Task: estimate the ML-r²SCAN result for the (21-30) intermetallic MgTh$_2$ surface (No. 191).
Answer: work function 3.3 eV